Estimates, from a fitted model

Columns: ML-estimated lattice contribution to the thermal conductivity [W m⁻¹ K⁻¹]; ML-estimated thermal conductivity k [W m⁻¹ K⁻¹]
Ni$_{2}$SrSb$_{2}$ [P$\bar{3}$m1, no. 164]: 2.74 21.2
InLi3P2: 4.65 5.4
LuBSn: 9.3 26.6
Na$_{0.9062}$K$_{0.0788}$FeAs: 3.82 4.81
Al$_{2}$Ba$_{5}$Sb$_{6}$: 0.79 0.92
Mg$_{0.9}$Ca$_{2.1}$P$_{2}$O$_{8}$: 1.63 1.85
Si$_{3}$Au: 9.4 14.6
Al$_{2}$Eu$_{5}$Sb$_{6}$: 1.15 1.25
AgLaSe$_{2}$: 0.84 0.92
B$_{3}$Ir$_{4}$Sn$_{4}$: 5.6 15.8
SCoSn: 5.3 4.22
Li0.01Bi0.5Sb1.5S3: 0.87 0.81
GdGeSn: 2.40 14.8
LuAuCd: 2.76 25.4
V$_{4}$Ge$_{5}$Te$_{2}$S$_{10}$: 2.49 1.64
AgCeO$_{2}$: 7.6 3.73
HoZrP: 10.5 14.0
Al$_{5}$Cd$_{4}$RbO$_{12}$: 3.81 3.44
In$_{2}$MgTe$_{4}$: 2.01 1.36
Ni$_{3}$Cu$_{2}$ [Fm$\bar{3}$m, no. 225]: 15.2 115
NiFeTe$_{6}$: 2.16 5.1
NdSi0.144Pd0.576Bi2.14: 0.85 7.8
CdAg$_{2}$GeTe$_{4}$: 0.66 0.84
CdTb$_{4}$Ge: 2.18 1.22